Estimates from a network trained on simulations (not calculations)

Calculations on a Li dopant on a Ca site (LiCa) in dolomite-type CaSn(BO3)2 with ML-DD-RSH-CAM (remark: further charges may be stable) yield a (0/-1) defect level above the top of the valence band of 2.45 eV.
Calculations on a C dopant on an O site (CO) in monoclinic RbBO3 [P2_1/c, No. 14] with ML-r2SCAN+rVV10 with HSE06 band edges (remark: further charges may be stable) yield a (0/-1) defect level above the top of the valence band of 3.74 eV.
Calculations on a vacancy on the Sb sublattice (VSb) in rhombohedral SnSb2Te4 [R-3m, No. 166] with ML-HSE06 (remark: further charges may be stable) yield a (0/-1) defect level above the top of the valence band of 0.00 eV.
With ML-r2SCAN+rVV10 with HSE06 band edges, we obtain for a Te dopant on an I site (TeI) in monoclinic ZrI2 [P2_1/m, No. 11] (remark: further charges may be stable) a (0/-1) defect level above the top of the valence band of 0.45 eV.